Predictions of a model fitted to DFT for possibly hypothetical materials.

Compound & Space group & Case & Functional & Remark & Acceptor ionization energy (0/-) [eV] \\
\hline
SnY$_3$Rb$_4$B$_3$O$_{13}$ & P-1 & V$_{\mathrm{Rb}}$ defect & ML-r²SCAN with HSE06 band edges & further charges may be stable & 1.37 \\
Ag$_5$CsTe$_3$ & P4$_2$/mnm & Sb$_{\mathrm{Te}}$ defect & ML-r²SCAN+rVV10 with HSE06 band edges & further charges may be stable & 0.05 \\
Mg$_4$P$_6$N$_{12}$Se & I-43m & Cr$_{\mathrm{Mg}}$ defect & ML-HSE06 & further charges may be stable & 4.98 \\
MgBaF$_4$ & Cmc2$_1$ & O$_{\mathrm{F}}$ defect & ML-r²SCAN with HSE06 band edges & further charges may be stable & 4.35 \\
Ba2SrTeO6 & R-3 & C on Te's site & ML-r²SCAN with HSE06 band edges & further charges may be stable & 2.14 \\
Au$_2$HgGeSeS$_3$ & Cm & V$_{\mathrm{S}}$ defect & ML-HSE06 & further charges may be stable & 1.02 \\
Pr$_2$O$_3$ & P-3m1 & Fe$_{\mathrm{Pr}}$ defect & ML-HSE06 & further charges may be stable; 4f levels left out & 2.57 \\
BaZn$_2$P$_2$O$_8$ & P2$_1$/c & As$_{\mathrm{O}}$ defect & ML-HSE06 & further charges may be stable & 3.61 \\
BeZnBPN$_4$ & I-4 & N$_{\mathrm{i}}$ defect & ML-HSE06 & further charges may be stable & 2.96 \\
PbHI$_3$O$_9$ & P2$_1$/c & V$_{\mathrm{H}}$ defect & ML-HSE06 & further charges may be stable & 0.87 \\
AlMgSiN$_3$ & Cc & Tm$_{\mathrm{Al}}$ defect & ML-r²SCAN with HSE06 band edges & further charges may be stable; 4f levels left out & 5.62 \\
Sn$_2$Sr$_5$As$_6$ & Pbam & Sn$_{\mathrm{i}}$ defect & ML-HSE06 & further charges may be stable & 0.63 \\
Ga$_3$LaO$_6$ & Pna2$_1$ & Mg$_{\mathrm{La}}$ defect & ML-HSE06 & further charges may be stable & 0.97 \\
MgSO4 & Cmcm & Zn on Mg's site & ML-r²SCAN with HSE06 band edges & further charges may be stable & 6.81 \\
Hf$_2$TeS$_6$ & C2/m & Ga$_{\mathrm{Hf}}$ defect & ML-HSE06 & further charges may be stable & 0.16 \\
CdZnSe2 & P-4m2 & Zn on Se's site & ML-r²SCAN+rVV10 with HSE06 band edges & further charges may be stable & 1.93 \\